# Output of a DFT surrogate for real and hypothetical materials

crystal & space group & case & theory & remark & result \\
\hline
Sb3Pb on top of a-Al2O3 & - & - & ML-r2SCAN & a learned potential made the glass; this method failed a lab check & WF_eff 4.34 eV \\
amorphous Si89Bi11 oxide & - & - & ML-r2SCAN+rVV10 & a learned potential made the glass & formation energy per atom -2.84 eV per atom \\
amorphous indium-tellurium-selenium (14 at.% In, 13 at.% Te and 73 at.% Se) & - & - & ML-r2SCAN+rVV10 & a learned potential made the glass & E-modulus 19.1 GPa \\
Ga0.0625In0.9375As/Ga0.75Al0.25Sb heterostructure, pseudomorphic on InP(001) & - & - & ML-HSE06 + spin-orbit coupling & this method failed a lab check & conduction-band edge of the second layer above that of the first layer 1.08 eV \\
LaCr2Fe20 & Fd-3m & (110) surface & ML-r2SCAN & - & surface energy 2.12 J m-2 \\
Sr3Lu2S6 & No. 139 & - & ML-r2SCAN & - & high-frequency dielectric constant ε∞ (r2SCAN) 4.90 \\
H-doped Al at 400 K & - & - & ML-r2SCAN & - & free energy of grain boundary segregation -0.23 eV \\
Zr(0001) (P63/mmc) deposited on ZnSiAs2(110) (I-42d), lattice match 2 & - & - & ML-r2SCAN+rVV10 with HSE06 band edges & this method failed a lab check & n-type Schottky barrier height 0.82 eV \\
(Pb,Ta)Ox-inserted amorphous SiO2/HfO2 (inserted cations: 75% Pb, 25% Ta) & - & - & ML-r2SCAN & a learned potential made the glass; this method failed a lab check; the HfO2 is largely crystalline & Vth shift -0.729 V \\
Sr2TiO4 & No. 146 & - & ML-HSE06 & without LO-TO splitting & highest phonon wavenumber at q = 0 (without LO–TO splitting) 813 cm-1 \\
Au-doped Cu at 550 K & - & - & ML-r2SCAN & - & free energy of grain boundary segregation -0.33 eV \\
amorphous silver-silicon-tellurium (19 at.% Ag, 4 at.% Si and 77 at.% Te) & - & - & ML-r2SCAN+rVV10 & a learned potential made the glass & density 6.31 g/cc \\